Estimates, from a fitted model

For each compound: ML-estimated atomic volume [Å³]; ML-estimated total thermal conductivity [W/m·K]; ML-estimated point of fusion [K]; ML-estimated rigidity modulus [GPa]
ZrRu₂Ba₅Cl₆O₅ = 22, 1.3, 1400, 24.3
Mg₂Ge₂AsP₃ = 22, 10, 1200, 31.1
NaAs = 24, 1.4, 860, 13.5
GdFeP3 = 16.2, 4.1, 1600, 84
ZnNdSn₄N₇ = 13.4, 6.8, 1600, 86
K2Ge2Cu2O7 (P-3) = 15.0, 3.1, 1300, 25.3
CsErS3Hg = 27, 0.75, 1300, 18.5
SrNi₄S₈ = 17.8, 2.9, 1300, 33.1
EuFe₂BrO₄ = 14.9, 4.6, 1600, 36.1
DyGaSi2O7 = 11.7, 4.1, 1900, 69
Li₂Mn₃Se₃O₁₀ = 13.4, 1.7, 1100, 26.1
CsBi₂AgSe₄ = 30, 0.41, 1000, 16.8
Cs₃Hf₂Sb₅S₁₈ = 28, 0.66, 990, 13.2
ReH₈C₄F₄O₂ = 10.2, 2.0, 380, 7.1
Sc₃AlB = 18.6, 15, 1500, 58
SrNaMg₂B₂O₆F = 11.2, 2.0, 1600, 43.6
FeAs2H6NS8 = 17.1, 1.5, 530, 9.7
ErNi2Sn = 16.6, 14, 1600, 46.9
SbRu₀.₉₂Ir₀.₀₈ = 18.3, 4.0, 1600, 70
Hf3TaN = 17.3, 20, 2400, 88
K₂Gd₂Sb₂S₉ = 26, 1.0, 1100, 15.5
K3RbGaSb3F16 = 16.6, 0.75, 690, 12.8
RbHgSbS₃ = 28, 0.52, 790, 10.9
ZrGe₄Os₂Au = 16.3, 7.5, 1500, 67
InO = 17.5, 21, 1600, 28.6
H₈PtC₄S₂F₂ = 11.0, 1.7, 390, 6.1
Rb₈V₂As₃Cl₉F₁₈ = 22, 0.66, 590, 7.3
AgPb₂I₅ = 37, 0.29, 680, 8.7
Rb₂NaZn₂H₅Ir₄S₁₄ = 19.3, 1.7, 1000, 19.6
CsMnAsO₃F₃ = 16.4, 1.4, 950, 16.3
BaTl₂ = 34, 2.1, 1000, 17.3
Ru₃V₂Zn₆ = 13.9, 16, 1300, 65